{"formula": "I-42m Cu2ZnGeS4(001) on F-43m BAs(110)", "xc": "ML-r2SCAN+rVV10 with HSE06 band edges", "barrier height for holes going from Cu2ZnGeS4 to BAs [eV]": 0.14}
{"formula": "BaF2(110)/ZrPdSc(110) [F-43m]", "xc": "ML-r2SCAN+rVV10 with HSE06 band edges", "barrier height for holes going from BaF2 to ZrPdSc [eV]": -6.21}